{"formula": "CsTaW6SbO24(VO2)", "sg": "R3", "xc": "ML-r²SCAN+U", "bulk modulus B [GPa]": 59}
{"formula": "MgBiO4", "sg": "P2/c", "xc": "ML-PBEsol+U", "static dielectric constant κ": 14.7}